Machine-learning estimates, not calculations

a RuAl(110) [Pm3̄m]/TaGe₂(101̄0) [P6₂22] stack was studied in ML-estimated r²SCAN+rVV10, where its work of separation equals 3.46 J/m².
Within ML-estimated r²SCAN+rVV10, a Bi₂TeO₆(010) [Cmce]/TmOI(001) [P4/nmm] stack is found to have a work of separation of 0.36 J/m².
an YTaO₄(001) [P2/c]/CaMoO₄(001) [I4₁/a] stack was studied in ML-estimated r²SCAN+rVV10, where its work of separation equals 1.66 J/m².
a KTbS₂(0001) [R3̄m]/Rb₂PtCl₆(110) [Fm3̄m] stack was studied in ML-estimated r²SCAN+rVV10, where its work of separation equals 0.3 J/m².
Within ML-estimated r²SCAN+rVV10, F-43m SiC(111)B on Fm-3m ZrO2(111) is found to have a work of separation of 2.42 J/m².
Within ML-estimated r²SCAN+rVV10, a Bi₄Se₃(0001) [R3̄m]/Nb₃Ge(100) [Pm3̄n] stack is found to have a work of separation of 2.37 J/m².
a TaO₂(100) [P4₂/mnm]/PaAs(100) [Fm3̄m] stack was studied in ML-estimated r²SCAN+rVV10, where its work of separation equals 1.74 J/m².
P63/mmc Re(10-10) on P4mm BaTiO3(210) was studied in ML-estimated r²SCAN+rVV10 (remark: this method failed a lab check: work of separation), where its work of separation equals 2.2 J/m².